Estimates from a network trained on simulations for real and hypothetical materials

We ran ML-r²SCAN+rVV10 and r²SCAN on P2Se2S (R3m) and found that its hole Fröhlich coupling constant is 0.8. When UNa3O3F3 (R3) is calculated with ML-r2SCAN, the hole Fröhlich coupling constant is 13. When SmRb3Br6 (R-3) is calculated with ML-r²SCAN+rVV10 and r²SCAN, the hole Fröhlich coupling constant is 13. We ran ML-r2SCAN on UCs6O6 (R-3) and found that its hole Fröhlich coupling constant is 7.